Predictions of a model fitted to DFT for known or invented materials (not calculations).

BeCLa₂O₆ (space group Fm-3m, cubic) | ML-HSE06 | estimated band gap 4.87 eV
Ca₂N₁₇NiRhZr₁₈ (space group P1, triclinic) | ML-HSE06 | estimated band gap 0.00 eV
Br₂I₄IrRb₂ (space group I4/mmm, tetragonal) | ML-HSE06 | estimated band gap 0.09 eV
Ag₈Cl₁₂FrK₃ (space group Cmcm, orthorhombic) | ML-HSE06 | estimated band gap 2.99 eV